| Formula | Symmetry | Functional | Result |
|---|---|---|---|
| tetragonal AmLiF4 (112) | I41/a | ML-r²SCAN | E_vac − E_VBM 5.50 eV |
| monoclinic RhNi3Co6Ga2 | P2/m | ML-r2SCAN+rVV10 | bulk elastic modulus 206 GPa |